Surrogate-model predictions

compound, space group, system, functional, remark, result
rutile GeO2, P42/mnm, nearest-neighbor pair of a hydrogen interstitial and yttrium in place of one germanium atom, estimated HSE06, -, binding energy (positive if they attract) (Y_Ge(0) + H_i(+1) → Y_Ge–H_i(+1)) 0.52 eV
monoclinic ZrO2, -, "C interstitial, q = +2", surrogate HSE06, -, activation energy for migration 1.42 eV
diamond cubic Si, Fd-3m, interstitial Be next to interstitial Cu, surrogate HSE06, -, binding energy (positive if they attract) (Be_i(0) + Cu_i(0) → Be_i–Cu_i(0)) 0.65 eV
SiC, F-43m, "Ru in interstitial configuration [0], 3C", estimated HSE06, -, diffusion barrier 2.29 eV
Ge, Fd-3m, "Te_Ge-V_Ge pair carrying total charge 0, diamond-cubic", ML-predicted HSE06, -, hopping barrier for long-range diffusion 1.27 eV
wurtzite AlN, -, Mo at a site normally held by Al and the S-on-N substitution on neighbouring sites, estimated HSE06, shallow levels aren't counted, (0/-1) level measured from the valence band maximum 4.94 eV
TiSi2, Fddd, "Be migration by the vacancy mechanism, C54, on Ti's site, paired with a vacancy of Ti", ML-estimated r2SCAN, -, activation energy for migration 3.45 eV
InGaZnO4, P2/m, "strontium atom occupying a gallium site paired with an extra, interstitial manganese atom, an ordered alloy", ML-estimated HSE06, shallow levels aren't counted, transition level above valence band (+3/+2) 0.64 eV
zinc-blende BAs, -, vacancy-mediated Cd_B (V_B partner) in the -2 charge state, ML-estimated HSE06, -, activation energy for migration 3.97 eV
Sc2O3, -, "interstitial Co carrying total charge +1, bixbyite", ML-r2SCAN, -, long-range migration barrier 1.29 eV
zinc-blende InP, F-43m, C substituting for P paired with an Y atom occupying an In site, ML-predicted HSE06, shallow levels aren't counted, distance of the 0/-1 level below the conduction band 1.29 eV
Ga2O3, C2/m, "vacancy-mediated Li_Ga (V_Ga partner) [-5], β-phase", surrogate r2SCAN, -, migration barrier 1.63 eV
bixbyite In2O3, -, Ni in place of one In atom next to a F_i interstitial, ML-estimated HSE06, shallow levels aren't counted, thermodynamic charge transition level (0/-1) from the valence band 1.36 eV
rutile SnO2, P42/mnm, O interstitial beside a Mn interstitial, ML-HSE06, shallow levels aren't counted, transition level for +4/+3 relative to the VBM 0.1 eV
hexagonal La2O3, -, Sn on interstitial sites carrying total charge +2, ML-r2SCAN, -, diffusion barrier 1.27 eV
"Hf0.5Zr0.5O2 in hafnia's polar orthorhombic form, with Hf and Zr in alternate (001) planes", -, 1NN complex of Ga occupying one Hf site with one O atom in an interstitial position, surrogate HSE06, shallow levels aren't counted, E_C − ε(-1/-3) 3.12 eV